{"compound": "Y₂Mo₄S₁₅", "space_group": "P2₁/c", "system": "S-site N (NS)", "method": "ML-r2SCAN with HSE06 band edges", "remark": "further charges may be stable", "charge-state transition level (0/-) referenced to the VBM [eV]": 0.81}
{"compound": "Ag₂SnSe₂S", "space_group": "Cmc2₁", "system": "Se-site N (NSe)", "method": "ML-DD-RSH-CAM", "remark": "further charges may be stable", "charge-state transition level (0/-) referenced to the VBM [eV]": 0.63}
{"compound": "BaLaBi₂Se₆", "space_group": "P2₁/c", "system": "Ba-site K (KBa)", "method": "ML-DD-RSH-CAM", "remark": "further charges may be stable", "charge-state transition level (0/-) referenced to the VBM [eV]": 0.00}
{"compound": "CdSnF6", "space_group": "R-3", "system": "Al on Sn's site", "method": "ML-DD-RSH-CAM", "remark": "further charges may be stable", "charge-state transition level (0/-) referenced to the VBM [eV]": 4.58}
{"compound": "Rb2WO4", "space_group": "C2/m", "system": "Nb on W's site", "method": "ML-r2SCAN with HSE06 band edges", "remark": "further charges may be stable", "charge-state transition level (0/-) referenced to the VBM [eV]": 2.41}
{"compound": "RbAlP2O6", "space_group": "Fdd2", "system": "N on O's site", "method": "ML-r2SCAN with HSE06 band edges", "remark": "further charges may be stable", "charge-state transition level (0/-) referenced to the VBM [eV]": 2.62}
{"compound": "K₂Mg₃Te₄", "space_group": "Cm", "system": "Te vacancy (VTe)", "method": "ML-HSE06", "remark": "further charges may be stable", "charge-state transition level (0/-) referenced to the VBM [eV]": 2.85}
{"compound": "Al₃S₃N", "space_group": "R-3m", "system": "S-site C (CS)", "method": "ML-r2SCAN with HSE06 band edges", "remark": "further charges may be stable", "charge-state transition level (0/-) referenced to the VBM [eV]": 1.12}
{"compound": "La4Zr3O12", "space_group": "P1", "system": "Hf on La's site", "method": "ML-r2SCAN with HSE06 band edges", "remark": "further charges may be stable", "charge-state transition level (0/-) referenced to the VBM [eV]": 4.90}
{"compound": "KNa₂BN₂", "space_group": "I4/mmm", "system": "K-site Pm (PmK)", "method": "ML-r2SCAN with HSE06 band edges", "remark": "further charges may be stable; 4f levels left out", "charge-state transition level (0/-) referenced to the VBM [eV]": 3.37}
{"compound": "Ni₂V₂O₇", "space_group": "P2₁/c", "system": "vanadium vacancy (Vac_V)", "method": "ML-r2SCAN with HSE06 band edges", "remark": "further charges may be stable", "charge-state transition level (0/-) referenced to the VBM [eV]": 2.28}
{"compound": "Be₂TeO", "space_group": "I-42d", "system": "Be-site Li (LiBe)", "method": "ML-DD-RSH-CAM", "remark": "further charges may be stable", "charge-state transition level (0/-) referenced to the VBM [eV]": 0.58}